Within ML-r2SCANh, of the electrons alone, at long wavelengths, Ba3RaSr3Rh2O10 [R3m] is found to have a linear birefringence of 0.144.